Approximate values from a learned model:

C16H6O10V2 (space group I4122) / ML-r2SCAN+rVV10 / modulus of elasticity in tension: 49 GPa